Machine-learning estimates, not calculations

Task: estimate the ML-r²SCAN+rVV10 result for Pm-3m RuAl(110) on Fm-3m GdSb(100).
Answer: work of separation W_sep 2.43 J/m²